Properties predicted by machine learning for real and hypothetical materials:

ML-r2SCAN with HSE06 band edges run on Pt3In on AlGaAs2(001) (remark: this method failed a lab check) finished: electron Schottky barrier = 0.97 eV
ML-r2SCAN+rVV10 run on Ti(SO₄)₂·4H₂O (Fddd) finished: effective mass (holes) = 7.8 m0
ML-r2SCAN with HSE06's shift run on amorphous Si₀.₄₄B₀.₃₅In₀.₂₁O₁.₇₂ (remark: a learned potential made the glass; this method failed a lab check) finished: estimated Tauc optical gap = 4.81 eV
ML-DFT (r2SCAN) run on AgS₇SnY₃ (P6₃) finished: effective mass (holes) = 1.30 m0
ML-HSE06 with spin–orbit coupling run on AlAs0.9375Sb0.0625/Si0.9375Ge0.0625 on Ge(110) (remark: this method failed a lab check) finished: ΔEv (first layer relative to the second layer) = -0.38 eV
ML-r2SCAN+rVV10 run on FrI₆U (C2/m) finished: effective mass (holes) = 1.55 m0
an ML model of the study of a defect (r2SCAN, against HSE06's band edges) run on Cd₂CuGaS₄ (I4̄2m), point defect In(Cd) (remark: further charges may be stable) finished: energy of formation of the defect with the Fermi energy at the gap centre, in the growth limit that favours it = -0.09 eV
ML-hybrid DFT (HSE06) run on amorphous Sb68Ti17Sc15 oxynitride with 14% N (remark: a learned potential made the glass) finished: estimated gap with tail states = 3.12 eV